{"formula": "trigonal Tm2TeO6", "sg": "#150", "case": "carriers: electrons", "xc": "ML-HSE06 with spin-orbit coupling where it matters, over all directions", "me* [m_0]": 0.54}
{"formula": "La12W4O25Cl10", "sg": "P1", "xc": "ML-r2SCAN+rVV10", "me* [m_0]": 11.2}